# ML estimates for real and hypothetical materials

1. P4/mbm RbAlF4(100) covered by Fm-3m Pd(100): ML-r2SCAN+rVV10 (remark: this method failed a lab check) work of interfacial separation 0.41 J/m^2
2. Pnnm OsSb2(110) covered by P2_1/c Pt5Se4(001): ML-r2SCAN+rVV10 (remark: this method failed a lab check) work of interfacial separation 1.16 J/m^2
3. Ia-3 La2O3(110) covered by Pm-3m HfIr3(111): ML-r2SCAN+rVV10 (remark: this method failed a lab check) work of interfacial separation 1.65 J/m^2
4. Cmcm TiSi2(021) covered by P4/mmm CuAu(101): ML-r2SCAN+rVV10 (remark: this method failed a lab check) work of interfacial separation 2.61 J/m^2
5. Fd-3m HfMo2(100) on I-42d CuGaS2(101): ML-r2SCAN+rVV10 (remark: this method failed a lab check) work of interfacial separation 3.20 J/m^2
6. F-43m CdTe(110) covered by I4/m Ti5Se4(110), lattice match 3: ML-r2SCAN+rVV10 (remark: this method failed a lab check) work of interfacial separation 0.41 J/m^2
7. P6_3/mmc Ru(10-10) covered by C2/m Ga4GeO8(20-1): ML-r2SCAN+rVV10 (remark: this method failed a lab check) work of interfacial separation 1.56 J/m^2
8. P6_3/mmc SrIn2P2(0001) covered by P-3m1 MgCl2(0001), lattice match 2: ML-r2SCAN+rVV10 (remark: this method failed a lab check) work of interfacial separation 0.18 J/m^2
9. Fm-3m PbSe(100) covered by P6_3/mmc Zn(0001): ML-r2SCAN+rVV10 (remark: this method failed a lab check) work of interfacial separation 0.61 J/m^2
10. P-3m1 La2O3(0001) covered by Pnnm CuSe2(101): ML-r2SCAN+rVV10 (remark: this method failed a lab check) work of interfacial separation 0.53 J/m^2
11. R-3m Sr3V2O8(01-12) covered by I4_1/amd ScVO4(101): ML-r2SCAN+rVV10 (remark: this method failed a lab check) work of interfacial separation 1.35 J/m^2
12. Im-3m Fe(100) on Fm-3m LaTe(100): ML-r2SCAN+rVV10 (remark: this method failed a lab check) work of interfacial separation 1.53 J/m^2
13. Pm-3m BaSnO3(100) covered by Pnma Co2Si(101): ML-r2SCAN+rVV10 (remark: this method failed a lab check) work of interfacial separation 2.38 J/m^2
14. I-42d CuInSe2(110) covered by P6_3/mmc NbSe2(0001): ML-r2SCAN+rVV10 (remark: this method failed a lab check) work of interfacial separation 0.32 J/m^2
15. Fm-3m VN(100) covered by Fm-3m YSb(100): ML-r2SCAN+rVV10 (remark: this method failed a lab check) work of interfacial separation 0.98 J/m^2
16. I-42d ZnCN2(110) covered by Fm-3m RbF(100): ML-r2SCAN+rVV10 (remark: this method failed a lab check) work of interfacial separation 0.34 J/m^2